# A fitted model's guesses for real and hypothetical materials (not simulated directly)

[ML-HSE06] melt-quenched amorphous Ge₀.₁₇As₀.₆₄Te₀.₁₃Se₀.₀₆ (remark: a learned potential made the glass): estimated band gap excluding tail states = 1.54 eV
[ML-r2SCAN] amorphous As74Mg26 oxynitride with 34% N (remark: a learned potential made the glass): estimated band gap Eg including band-tail states = 2.56 eV
[ML-r2SCAN+D3] melt-quenched amorphous Si₀.₀₄As₀.₀₇Sb₀.₀₅Te₀.₈₄ (remark: a learned potential made the glass): estimated band gap excluding tail states = 0.89 eV
[ML-HSE06] melt-quenched amorphous Ga₀.₀₈Si₀.₃₉As₀.₁₃S₀.₄ (remark: a learned potential made the glass): estimated band gap excluding tail states = 2.38 eV
[ML-r2SCAN] amorphous Si51Al34Y8Sr7 oxynitride with 20% N (remark: a learned potential made the glass): estimated band gap Eg including band-tail states = 3.67 eV
[ML-HSE06] melt-quenched amorphous Ge₀.₄₄Sb₀.₂₂Se₀.₀₉S₀.₂₅ (remark: a learned potential made the glass): estimated band gap excluding tail states = 1.51 eV
[ML-HSE06] amorphous Se56Mg44 oxide (remark: a learned potential made the glass): estimated band gap Eg including band-tail states = 4.52 eV
[ML-r2SCAN+D3] melt-quenched amorphous Ga₀.₁₂Ge₀.₁₁Se₀.₇₇ (remark: a learned potential made the glass): estimated band gap excluding tail states = 1.49 eV
[ML-HSE06] melt-quenched amorphous Ge₀.₀₉Si₀.₁₃As₀.₁₅Te₀.₃Se₀.₃₃ (remark: a learned potential made the glass): estimated band gap excluding tail states = 1.84 eV
[ML-HSE06] amorphous Ge38Ga21Se34S7 (remark: a learned potential made the glass): estimated band gap excluding tail states = 1.88 eV
[ML-HSE06] melt-quenched amorphous Si₀.₄₇Ta₀.₂₈Al₀.₁₃Sr₀.₁₂O₁.₉₅₅ (remark: a learned potential made the glass): estimated band gap Eg including band-tail states = 5.12 eV
[ML-HSE06] melt-quenched amorphous Si₀.₅₅Ta₀.₂₄Y₀.₂₁O₂.₀₁₅ (remark: a learned potential made the glass): estimated band gap Eg including band-tail states = 5.22 eV